Machine-learning estimates, not calculations

Crystal; Functional; Remark; Result
Mo(110)/Re-ended ReB₂(0001) interface; ML-estimated r2SCAN+rVV10; this method has passed no lab check, and failed one on pairs that react; interfacial cleavage energy 6.46 J/m2
P63/mmc PdTe(10-10) on P21/m Ta2Se3(10-1); ML-estimated r2SCAN+rVV10; -; work of separation (WoS) 0.46 J/m2
rhombohedral Ti₈C₅(011̄2)/cubic CuI(110) junction; ML-estimated r2SCAN+rVV10; this method failed a lab check: work of separation; work of separation (WoS) 1.58 J/m2
cubic SrHg(100)/tetragonal Sn(100) junction; ML-estimated r2SCAN+rVV10; -; work of separation (WoS) 1.52 J/m2
hexagonal Ti(0001)/tetragonal Nb₅Ge₃(101) junction; ML-estimated r2SCAN+rVV10; -; work of separation (WoS) 4.42 J/m2
hexagonal WC(101̄1)/cubic ZrRh₃(111) junction; ML-estimated r2SCAN+rVV10; -; work of separation (WoS) 4.77 J/m2
cubic MgAg(110)/orthorhombic Sr₂Ge(100) junction; ML-estimated r2SCAN+rVV10; this method failed a lab check: work of separation; work of separation (WoS) 0.97 J/m2
Im-3m Li(110) on R-3m KYS2(10-14); ML-estimated r2SCAN+rVV10; this method failed a lab check: work of separation; work of separation (WoS) 0.55 J/m2
hexagonal Be(0001)/Nowotny–Juza LiZnP(110) junction; ML-estimated r2SCAN+rVV10; this method failed a lab check: work of separation; work of separation (WoS) 1.36 J/m2
AgMg(110)/Mo-ended MoB₂(0001) interface; ML-estimated r2SCAN+rVV10; this method has passed no lab check, and failed one on pairs that react; interfacial cleavage energy 3.07 J/m2
bcc Cs(100)/hexagonal CdS(101̄0) junction; ML-estimated r2SCAN+rVV10; this method failed a lab check: work of separation; work of separation (WoS) 0.61 J/m2
F-43m Li2AgSb(100) on P42/mnm SnO2(110); ML-estimated r2SCAN+rVV10; -; work of separation (WoS) 1.59 J/m2
P42/mnm CrO2(100) on Fd-3m ZnGa2O4(100); ML-estimated r2SCAN+rVV10; this method failed a lab check: work of separation; work of separation (WoS) 1.58 J/m2
Pmmn Cu3Sn(100) on R-3 CrBr3(0001); ML-estimated r2SCAN+rVV10; this method failed a lab check: work of separation; work of separation (WoS) 0.28 J/m2
fcc Cu(100)/cubic ScAl₃(110) junction; ML-estimated r2SCAN+rVV10; -; work of separation (WoS) 2.82 J/m2
tetragonal WB(001)/PbFCl-type LaSF(001) junction; ML-estimated r2SCAN+rVV10; this method failed a lab check: work of separation; work of separation (WoS) 0.98 J/m2
NaCl-type InTe(111)/cubic YIr₂(111) junction; ML-estimated r2SCAN+rVV10; -; work of separation (WoS) 2.32 J/m2
hexagonal TaB₂(101̄1)/cubic Sc₃InN(110) junction; ML-estimated r2SCAN+rVV10; -; work of separation (WoS) 2.41 J/m2
cubic Si(111)/cubic GaAs(111)A junction; ML-estimated r2SCAN+rVV10; -; work of separation (WoS) 1.79 J/m2
Pnma LaAsTe(101) on Pnma BiF3(010); ML-estimated r2SCAN+rVV10; -; work of separation (WoS) 0.85 J/m2
TiSi₂(010) (Fddd)/inverse perovskite Ti₃AlN(110) junction; ML-estimated r2SCAN+rVV10; -; work of separation (WoS) 4.22 J/m2
trigonal BaMg₂Sb₂(0001)/cubic PbF₂(111) junction; ML-estimated r2SCAN+rVV10; -; work of separation (WoS) 0.9 J/m2
Fm-3m PaN(100) on Fdd2 Ag2O3(010); ML-estimated r2SCAN+rVV10; this method failed a lab check: work of separation; work of separation (WoS) 10.82 J/m2
Pnma PdGe(111) on Fm-3m Al(110); ML-estimated r2SCAN+rVV10; -; work of separation (WoS) 2.48 J/m2